Estimates for ideal, clean interfaces

| Crystal | Theory | Remark | Ideal work of separation [J/m²] |
|---|---|---|---|
| SnO2(110)/CuPN2(110) junction | surrogate r²SCAN+rVV10 | - | 1.59 |
| TiO(201)/BaSnO3(100) junction | surrogate r²SCAN+rVV10 | this method failed a lab check: work of separation | 3.19 |
| Sr3GaN3(0001)/PbCl2(001) junction | surrogate r²SCAN+rVV10 | - | 1.01 |
| BaMg2Sb2(0001)/AgLaOS(102) junction | surrogate r²SCAN+rVV10 | - | 1.04 |
| NaBr(100)/PbS(110) junction | surrogate r²SCAN+rVV10 | - | 0.36 |
| F-43m CdS(100) on Fm-3m CaSe(100) | surrogate r²SCAN+rVV10 | - | 0.86 |
| Fe2B(101)/Ba2ZrS4(001) junction | surrogate r²SCAN+rVV10 | this method failed a lab check: work of separation | 0.92 |
| AuSn(10-11)/Nb(111) junction | surrogate r²SCAN+rVV10 | - | 3.41 |
| Na(110)/Li2AgSb(110) junction | surrogate r²SCAN+rVV10 | this method failed a lab check: work of separation | 0.73 |
| Fm-3m Au(111) on Fm-3m BaTe(100) | surrogate r²SCAN+rVV10 | this method failed a lab check: work of separation | 0.92 |
| Ni(111)/aluminium diboride-structured MgB2(10−11) | surrogate r²SCAN+rVV10 | this method has passed no lab check, and failed one on pairs that react | 4.08 |
| Ti3InN(111)/SrTl(111) junction | surrogate r²SCAN+rVV10 | - | 2.24 |
| Cmcm BaPd(010) on Pm-3m NdCd(100) | surrogate r²SCAN+rVV10 | - | 1.22 |
| ZrRu(110)/Ru(0001) junction | surrogate r²SCAN+rVV10 | - | 4.68 |
| NiAl(110) on AlN(11−20) (wurtzite structure) | surrogate r²SCAN+rVV10 | this method failed its lab check | 1.72 |
| P4/nmm Ta2Se(001) on P-43m Cu3VSe4(110) | surrogate r²SCAN+rVV10 | this method failed a lab check: work of separation | 0.48 |
| I-42m Cu2HgSiTe4(103) on Fm-3m Xe(110) | surrogate r²SCAN+rVV10 | - | 0.18 |
| Fd-3m ZrMo2(111) on Im-3m Nb(110) | surrogate r²SCAN+rVV10 | - | 5.38 |
| ZrW2(111)/TmIn3(111) junction | surrogate r²SCAN+rVV10 | - | 3.67 |
| TiRe(100)/LaZn5(11-21) junction | surrogate r²SCAN+rVV10 | - | 3.84 |
| TiH2(101)/IrF3(01-12) junction | surrogate r²SCAN+rVV10 | this method failed a lab check: work of separation | 2.26 |
| BiTi8O7(010)/orthorhombic BaTiO3(100) junction | surrogate r²SCAN+rVV10 | this method failed a lab check: work of separation | 1.29 |
| TbTe(100)/Pt(111) junction | surrogate r²SCAN+rVV10 | - | 2.92 |
| YB4(001)/cubic TaN(100) junction | surrogate r²SCAN+rVV10 | - | 2.26 |
| P4132 Nb3Al2C(110) on Pm-3m Ca3SnO(110) | surrogate r²SCAN+rVV10 | this method failed a lab check: work of separation | 1.8 |
| Ca(111)/Ti-terminated 211 MAX-structured Ti2SC(0001) | surrogate r²SCAN+rVV10 | this method has passed no lab check, and failed one on pairs that react | 2.06 |
| NiAl(110)/Ga-terminated 211 MAX-structured Ti2GaC(0001) | surrogate r²SCAN+rVV10 | this method has passed no lab check, and failed one on pairs that react | 2.75 |
| Cmc21 Sr2Nb2O7(010) on I-42d CdSiAs2(101) | surrogate r²SCAN+rVV10 | - | 0.41 |
| Li2CN2(101)/trigonal GeO2(10-11) junction | surrogate r²SCAN+rVV10 | - | 1.47 |
| Fd-3m LaRh2(110) on Pm-3m ScPd3(110) | surrogate r²SCAN+rVV10 | - | 3.86 |
| CaWO4(001)/BaTe3(001) junction | surrogate r²SCAN+rVV10 | - | 0.26 |
| Pt3Si(11-1)/Cr2O3(01-12) junction | surrogate r²SCAN+rVV10 | this method failed a lab check: work of separation | 1.73 |